Machine-learning estimates, not calculations

{"formula": "PtGe₂(101) deposited on ZrSe₃(001)", "xc": "ML-estimated r2SCAN+rVV10", "remark": "this method failed a lab check: work of separation", "work of separation [J/m²]": 0.59}
{"formula": "Li(110) deposited on Sr₃GeO(001)", "xc": "ML-estimated r2SCAN+rVV10", "remark": "this method failed a lab check: work of separation", "work of separation [J/m²]": 0.68}
{"formula": "RbYS₂(101̄4) deposited on NaAlF₄(010)", "xc": "ML-estimated r2SCAN+rVV10", "work of separation [J/m²]": 0.29}
{"formula": "Ir(110) deposited on ScNi₂(100)", "xc": "ML-estimated r2SCAN+rVV10", "work of separation [J/m²]": 5.14}
{"formula": "Pm-3m LaSn3(110) on P-4m2 AlInAs2(100) [zincblende (110)]", "xc": "ML-estimated r2SCAN+rVV10", "remark": "this method failed a lab check: work of separation", "work of separation [J/m²]": 1}
{"formula": "YGe(001) deposited on HfMo₂(100)", "xc": "ML-estimated r2SCAN+rVV10", "work of separation [J/m²]": 3.16}
{"formula": "Fm-3m YP(100) on Pm-3m LaZn(100)", "xc": "ML-estimated r2SCAN+rVV10", "work of separation [J/m²]": 1.37}
{"formula": "Ni₃Si(111) deposited on Ca₃VN₃(010)", "xc": "ML-estimated r2SCAN+rVV10", "remark": "this method failed a lab check: work of separation", "work of separation [J/m²]": 1.37}
{"formula": "AcOBr(001) deposited on Sr₂TiO₄(001)", "xc": "ML-estimated r2SCAN+rVV10", "work of separation [J/m²]": 0.16}
{"formula": "Al-ended Ti₃AlC₂(0001) covered by Al(111)", "xc": "ML-estimated r2SCAN+rVV10", "remark": "this method has passed no lab check, and failed one on pairs that react", "work of separation [J/m²]": 2.15}
{"formula": "Ca₄P₂O(001) deposited on TiPtSn(100)", "xc": "ML-estimated r2SCAN+rVV10", "work of separation [J/m²]": 1.58}
{"formula": "Y₂BiO₂(001) deposited on ZrSe₃(001)", "xc": "ML-estimated r2SCAN+rVV10", "remark": "this method failed a lab check: work of separation", "work of separation [J/m²]": 2.32}
{"formula": "SnO₂(100) deposited on Sr₄As₂O(001)", "xc": "ML-estimated r2SCAN+rVV10", "work of separation [J/m²]": 1.27}
{"formula": "Fm-3m NiSi2(110) on R-3m CdCl2(0001)", "xc": "ML-estimated r2SCAN+rVV10", "remark": "this method failed a lab check: work of separation", "work of separation [J/m²]": 0.24}
{"formula": "P6222 CrSi2(10-10) on P3121 Te(10-10)", "xc": "ML-estimated r2SCAN+rVV10", "work of separation [J/m²]": 1.8}
{"formula": "MgPd(110) deposited on TaN(101̄0) (P6̄m2)", "xc": "ML-estimated r2SCAN+rVV10", "work of separation [J/m²]": 1.82}
{"formula": "Ni₃Si(111) deposited on KSnAs(101̄0)", "xc": "ML-estimated r2SCAN+rVV10", "remark": "this method failed a lab check: work of separation", "work of separation [J/m²]": 1.39}
{"formula": "Cmcm Sr2Ta2O7(010) on R-3m CuAlO2(01-12)", "xc": "ML-estimated r2SCAN+rVV10", "work of separation [J/m²]": 0.83}
{"formula": "P-6m2 TaN(10-10) on F-43m ScNiBi(110)", "xc": "ML-estimated r2SCAN+rVV10", "remark": "this method failed a lab check: work of separation", "work of separation [J/m²]": 1.44}
{"formula": "AlTaO₄(010) deposited on cubic GaN(110)", "xc": "ML-estimated r2SCAN+rVV10", "work of separation [J/m²]": 1.66}
{"formula": "TiSi₂(021) (Cmcm) deposited on YSF(101̄0)", "xc": "ML-estimated r2SCAN+rVV10", "remark": "this method failed a lab check: work of separation", "work of separation [J/m²]": 0.62}
{"formula": "Ni(100) deposited on monoclinic MoO₂(100)", "xc": "ML-estimated r2SCAN+rVV10", "work of separation [J/m²]": 2.27}
{"formula": "YNbO₄(010) deposited on BiGaO₃(010)", "xc": "ML-estimated r2SCAN+rVV10", "work of separation [J/m²]": 0.27}
{"formula": "FeGa₃(001) deposited on BaO(100)", "xc": "ML-estimated r2SCAN+rVV10", "work of separation [J/m²]": 1.09}